Compound, Method, Remark, Formation energy per atom [eV atom⁻¹]
amorphous 49.3Al₂O₃·32.8HfO₂·17.9SrO, ML-r²SCAN+rVV10, a learned potential made the glass, -3.4
amorphous Al35Ta35Hf30 oxide, ML-r²SCAN+rVV10, a learned potential made the glass, -3.3